Estimates, from a fitted model

# ML-estimated workfunction [electronvolts]; ML-estimated Hill shear modulus [GPa]; ML-estimated formation enthalpy [eV/atom]; ML-estimated total thermal conductivity [W/(m K)]; ML-estimated volume per atom [Å³]
Cs2 Se1 | 2.35 5.8 -1.32 0.78 44
Y4Si3 | 3.35 47 -0.85 2.1 24
Mn1 Nb3 | 4.26 61 -0.05 27 16.5
Nd0.85Fe4Bi0.05Sb11.95 | 4.58 57 -0.20 1.5 22
SnAs2H2S7 | 5.19 10 -0.23 1.2 22
Cd2 Li1 O6 Re1 | 5.15 43 -1.64 2.1 11.8
TlBi₀.₇Sb₀.₃Te₂ | 4.75 20 -0.25 0.79 33
Si0.5Al0.5 | 4.41 47 0.00 23 18.4
Cs2HgGe3S8 (P212121) | 4.92 11 -0.75 0.61 28
Al3 C3 Ho1 | 3.11 130 -0.50 10 12.4
CuCSN₀.₃O₀.₇ | 5.28 12 -0.30 1.5 16.3
Ce0.95Ca0.05B6.2 | 2.60 120 -0.54 36 10.1
Ru₀.₈₉Os₀.₀₈Ir₀.₀₃As₁.₉₈Sb₀.₀₂ | 4.87 110 -0.37 10 16.6
Ge0.24Sn0.76Bi6Te10 (R-3m) | 5.07 18 -0.20 0.8 33
Ga2 Mg1 Si2 | 4.22 34 -0.10 7.5 19.1
Pd0.97O0.03 | 5.34 46 -0.03 54 14.7
La0.14Ca0.86B6 | 2.78 100 -0.44 19 10.3
cubic Ba₀.₉Sr₀.₁ (Im3̄m, cubic) | 2.48 5.8 -0.04 7.4 62
Ca₀.₁₅Ba₀.₈₅B₆ | 3.30 120 -0.48 21 11.1
Pt3 S8 Sc4 Se4 | 5.29 28 -1.25 5.6 20
RbBi₀.₁Sb₀.₉Te₂ | 4.23 12 -0.56 0.50 38
Br6 Sr1 | 5.31 5.1 -1.06 0.56 35
Ge1 P2 S6 | 5.30 9 -0.33 2.8 25
F3 O1 Pb1 | 6.47 21 -1.63 1.5 14.5
rhombohedral C2 O1 (R3̄m, rhombohedral) | 5.16 8.0 -0.15 13 13.1
Ca3MgS | 2.91 20 -0.99 26 29
Mn₀.₂Mg₀.₈ | 3.73 27 0.05 18 21
Li3GaSbAs | 3.91 31 -0.59 3.4 19.6
S2 Sn1 Sr1 | 4.12 23 -1.45 1.4 26
Al4 Ba1 P4 Se1 | 4.40 39 -1.05 3.4 22
H9 N10 | 5.04 5.6 0.15 4.2 9.2
Ti₁.₀₀₇O₁.₂S₀.₈ | 5.25 49 -2.50 5.0 14.3